# Machine-learning estimates for known or invented materials (not first-principles results)

[ML-DFT-r2SCAN] Cr6 O20 Zr1 [P-1]: total (electronic + ionic) dielectric constant = 10
[ML-DFT-r2SCAN] Hf3 O8 Sn1 [P2]: total (electronic + ionic) dielectric constant = 17
[ML-DFT-r2SCAN] YF3 (yttrium fluoride) [P4/mbm]: total (electronic + ionic) dielectric constant = 10
[ML-r²SCAN+rVV10 and HSE06] In7 Ir9 S24 [C2/m]: total (electronic + ionic) dielectric constant = 13
[ML-DFT-r2SCAN] SrSnO2 [Pmmn]: total (electronic + ionic) dielectric constant = 12
[ML-DFT-r2SCAN] Ga6 Ge1 Mg4 S15 [P-1]: total (electronic + ionic) dielectric constant = 9
[ML-r²SCAN+U and HSE06] LiCoVO4 (lithium cobalt vanadate) [C2/c]: total (electronic + ionic) dielectric constant = 10
[ML-r²SCANh] Au1 Ca1 S3 Y1 [Cmcm]: total (electronic + ionic) dielectric constant = 20
[ML-DFT-r2SCAN] C1 Fe1 La1 Na2 O2 [R3m]: total (electronic + ionic) dielectric constant = 21
[ML-DFT-r2SCAN] Al1 La1 Mo1 O6 [P312]: total (electronic + ionic) dielectric constant = 35
[ML-r²SCANh] Na4 O5 W1 [C2/c]: total (electronic + ionic) dielectric constant = 9
[ML-DFT-r2SCAN] HfZrNbN3O2 [P31c]: total (electronic + ionic) dielectric constant = 35
[ML-r²SCAN and HSE06] SrCuO2 [Cmcm]: total (electronic + ionic) dielectric constant = 11
[ML-DFT-r2SCAN] Co1 Hf1 S3 [C2/m]: total (electronic + ionic) dielectric constant = 19
[ML-r²SCAN+U+rVV10 and HSE06] I6 K4 Mn1 [R-3c]: total (electronic + ionic) dielectric constant = 6.4
[ML-r²SCAN+U, with HSE06's ε∞] Bi2 S4 Ti1 [Fd-3m]: total (electronic + ionic) dielectric constant = 37
[ML-DFT-HSE06] MgTiTa2O8 [C2/c]: total (electronic + ionic) dielectric constant = 25
[ML-r²SCAN and r²SCAN+rVV10] BeCdSn2P4 [I-4]: total (electronic + ionic) dielectric constant = 13
[ML-DFT-r2SCAN] TlPdF5 [P-1]: total (electronic + ionic) dielectric constant = 7
[ML-r²SCAN and r²SCAN+rVV10] Cs1 Rb3 S2 Se4 Sn2 [P1]: total (electronic + ionic) dielectric constant = 8
[ML-DFT-r2SCAN] HgAc4O7 [Pmn21]: total (electronic + ionic) dielectric constant = 19
[ML-r²SCAN+U and HSE06] Co4 O9 Ta2 [P-3c1]: total (electronic + ionic) dielectric constant = 15
[ML-r²SCAN+U and HSE06] Ni1 O8 S2 Sr1 [C2/m]: total (electronic + ionic) dielectric constant = 8
[ML-r²SCAN+U and HSE06] B1 Cu1 Mn1 O6 Sr1 [P1]: total (electronic + ionic) dielectric constant = 12
[ML-r²SCAN and HSE06] S1 Se1 Sr2 [P1]: total (electronic + ionic) dielectric constant = 11
[ML-DFT-r2SCAN] TaCO4 [R-3]: total (electronic + ionic) dielectric constant = 15
[ML-r²SCAN+rVV10] Br7 Hg2 I1 Li4 [Pc]: total (electronic + ionic) dielectric constant = 9
[ML-DFT-r2SCAN] Cr1 In2 O6 [P4_2/mnm]: total (electronic + ionic) dielectric constant = 41
[ML-DFT-r2SCAN] Ir1 Lu1 O4 [Cmmm]: total (electronic + ionic) dielectric constant = 24
[ML-r²SCAN and r²SCAN+rVV10] Zn3Zr2S7 [I4/mmm]: total (electronic + ionic) dielectric constant = 37
[ML-r²SCAN+U and HSE06] K1 O8 S2 V1 [R-3]: total (electronic + ionic) dielectric constant = 7
[ML-DFT-r2SCAN] Ba2 Br1 Ca2 F13 [Cm]: total (electronic + ionic) dielectric constant = 11